Machine-learning estimates, not calculations

surrogate r2SCAN+rVV10 run on tetragonal GeO₂(110)/Ba₂BiSbO₆(101̄4) interface finished: work of separation = 1.11 J/m²
surrogate r2SCAN+rVV10 run on Pmmn CuTe(001) on Pnma GeS(100) (remark: this method failed a lab check: work of separation) finished: work of separation = 0.33 J/m²
surrogate r2SCAN+rVV10 run on FePt(001)/TbHg(110) interface finished: work of separation = 3.4 J/m²
surrogate r2SCAN+rVV10 run on AuZn(110)/RuAl(100) interface finished: work of separation = 3.82 J/m²
surrogate r2SCAN+rVV10 run on GeSe(100)/PbTe(100) interface finished: work of separation = 0.42 J/m²
surrogate r2SCAN+rVV10 run on P63/mmc InSe(0001) on Pnma Ca2GeO4(100) finished: work of separation = 0.36 J/m²
surrogate r2SCAN+rVV10 run on Hf(0001)/Ta-ended aluminium diboride-type TaB₂(0001) (remark: this method has passed no lab check, and failed one on pairs that react) finished: work of separation = 4.8 J/m²
surrogate r2SCAN+rVV10 run on Au(111)/rhombohedral perovskite-type LaAlO₃(101̄0) (remark: this method failed a lab check: a work of adhesion's change between two substrates) finished: work of separation = 0.75 J/m²
surrogate r2SCAN+rVV10 run on LaTe(100)/SrMg(110) interface finished: work of separation = 0.79 J/m²
surrogate r2SCAN+rVV10 run on Y₅Si₃(0001)/LuPd(111) interface finished: work of separation = 2.82 J/m²
surrogate r2SCAN+rVV10 run on NbGe₂(0001)/ZrH₂(112) interface finished: work of separation = 2.59 J/m²
surrogate r2SCAN+rVV10 run on Ni₂Si(001)/TiO₂(101) (I4₁/amd) interface (remark: this method failed a lab check: work of separation) finished: work of separation = 1.65 J/m²
surrogate r2SCAN+rVV10 run on I-42m NiSi3P4(100) on Pna21 MgSiN2(010) finished: work of separation = 1 J/m²
surrogate r2SCAN+rVV10 run on WSi₂(110)/Pd₃S(111) interface finished: work of separation = 3.42 J/m²
surrogate r2SCAN+rVV10 run on Nb₃Te(111)/GaP(111)B interface (remark: this method failed a lab check: work of separation) finished: work of separation = 3.17 J/m²
surrogate r2SCAN+rVV10 run on LaS(100)/SrNbO₃(101) interface finished: work of separation = 2.23 J/m²